Estimates for ideal, clean interfaces

When P-3m1 SiTe2(10-10) on Immm Ti3B4(001) is calculated with estimated r2SCAN+rVV10, the separation work is 2.4 J m⁻².
When Ag2F(10-10) [P-3m1] on top of Co2FeAl(100) [Fm-3m] is calculated with estimated r2SCAN+rVV10, the separation work is 2.88 J m⁻².